Machine-learning estimates, not calculations

When Zn(0001) on HfSiO4(100) (zircon structure) is calculated with surrogate r2SCAN+rVV10 (remark: this method failed a lab check: a work of adhesion's change between two substrates), the work of separation is 0.54 J/m².

When Im-3m W(110) on Pnma GdGaO3(001) is calculated with surrogate r2SCAN+rVV10 (remark: this method failed a lab check: work of separation), the work of separation is 2.69 J/m².

When a film of P-421c Pd4S(100) on Pnma PtSi(011) is calculated with surrogate r2SCAN+rVV10, the work of separation is 3.61 J/m².

We ran surrogate r2SCAN+rVV10 on Pm-3m ZrRu(111) on Fm-3m ThP(100) and found that its work of separation is 3.16 J/m².

When a film of P-3m1 PdTe2(0001) on Pm-3m TmAu(110) is calculated with surrogate r2SCAN+rVV10, the work of separation is 1.98 J/m².

We ran surrogate r2SCAN+rVV10 on a film of P42/mnm CrO2(101) on Pbam Ca2SnO4(111) (remark: this method failed a lab check: work of separation) and found that its work of separation is 1.66 J/m².

When a film of Pm-3m YAg(110) on P213 PdGa(100) is calculated with surrogate r2SCAN+rVV10, the work of separation is 2.6 J/m².

We ran surrogate r2SCAN+rVV10 on a film of P63/mmc Ru(0001) on P63/mmc MnAs(10-10) and found that its work of separation is 2.82 J/m².